Surrogate-model predictions for possibly hypothetical materials (not simulated directly).

According to ML-HSE06 on a learned potential's paths, interstitial S (S_i) diffusion in Rb4ZrS4 (space group P4_2/nmc) (path: the easiest) has a migration barrier E_m of 0.69 eV.

According to ML-r2SCAN, MgBe2SnSe5 (space group Cm) has an electronic part of the relative permittivity at the r²SCAN level of 6.86.

According to ML-r2SCAN with hybrid band edges, the amorphous Mg0.5Si0.5O0.91N0.39/GaN interface (remark: a learned potential made the glass; this method failed a lab check) has a conduction band offset (CBO, barrier for electrons) of 2.33 eV.

At the ML-r2SCAN+rVV10 level, YAsO3 (space group P21/m) shows a shear modulus of 60 GPa.

At the ML-r2SCAN level, FrGa(SO4)2 (space group P1) shows a hole effective mass m_h* of 8.4 m_0.

At the ML-r2SCAN+rVV10 level, Ta2SeS3 (space group P-6m2) shows a predicted energy band gap of 0.00 eV.

According to ML-r2SCAN+rVV10 with HSE06 band edges, I41/amd Sn(110) on Fm-3m AgCl(110), fit 2 (remark: this method failed a lab check) has an electron barrier height of 0.98 eV.

At the ML-r2SCAN+rVV10 level, P2/c ScTaO4(110) on I4/mmm Ba2HfS4(001) (remark: this method failed a lab check) shows a work of separation W_sep of 0.84 J m⁻².

According to ML-r2SCAN+rVV10, HfMo2(110) on Ag2O3(010) (remark: this method failed a lab check) has a work of separation W_sep of 6.96 J m⁻².

At the ML-r2SCAN with hybrid band edges level, the amorphous Pr0.6Al0.4Si1.1In0.47/4H-SiC interface (remark: a learned potential made the glass; this method failed a lab check; 4f levels left out) shows a conduction band offset (CBO, barrier for electrons) of 0.02 eV.

At the ML-r2SCAN and HSE06 level, Sr3ZnNb2O9 (space group P2/c) shows an electronic contribution to the dielectric constant of 4.25.

According to ML-RPBE, the (0001) surface plane of Nb4BeSe8 (space group P6_3/mmc) has an E_ads(O) from RPBE of 0.01 eV.

According to ML-r2SCAN, FAg4In (space group F-43m) has a Drude plasma energy ħΩ_p of 5.34 eV.

According to ML-r2SCAN+rVV10, the 1L-HfSe2/Au(100) interface has an ideal work of separation (unrelaxed) of 0.66 J m⁻².

According to ML-r2SCAN, Th3Ni3Sn4 (space group R32) has a formation energy per atom of -0.59 eV/atom.

At the ML-r2SCAN level, Sc3AgCuAuTe6 (space group P3) (temperature: 300) shows a directionally averaged lattice thermal conductivity κ_l at 300 K for a monoisotopic composition (Peierls–Boltzmann equation, r2SCAN) of 0.61 W/m-K.

According to ML-r2SCAN, NbMoNi4 (space group P6/mmm) has a B_0 of 243 GPa.

According to ML-r2SCAN with HSE06 band edges, Pr on Ba's site in BaMo4O8(PO4)2 (space group I-42m) (remark: further charges may be stable; 4f levels left out) has a trap level E_t − E_v (+/0) of 1.88 eV.

At the ML-r2SCAN+rVV10 level, Tl4Zr3Te8 (space group P4132) shows a hole effective mass m_h* of 0.51 m_0.

At the ML-r2SCAN+rVV10 level, KAl5O8 (space group P-42m) shows a directionally averaged lattice thermal conductivity κ_l at 300 K for a monoisotopic composition (Peierls–Boltzmann equation, r2SCAN) of 8.1 W/m-K.

According to ML-r2SCAN+rVV10 with HSE06 band edges, monolayer α-In2Se3 (octahedral In down) on Pb(111) (remark: this method failed a lab check) has an electron barrier height of -0.53 eV.

At the ML-r2SCAN+rVV10 with HSE06 band edges level, XeF4(100) deposited on LaYO3(100) shows a VBM of XeF4 relative to LaYO3 of -1.12 eV.

At the ML-r2SCAN level, Sr4Ti4GeSi3O20 (space group P1) shows a shear modulus of 64 GPa.

At the ML-r2SCAN level, Rb2BaNb2O7 (space group I4/mmm) shows an electronic part of the relative permittivity at the r²SCAN level of 4.31.